Q: What does ML-r2SCAN give for TiAl/H-terminated diamond(001)?
A: The areal energy density of the interface is 2.03 J/m².

Q: What does ML-r2SCAN give for NbSi2 on GaP(001)?
A: The areal energy density of the interface is 1.43 J/m².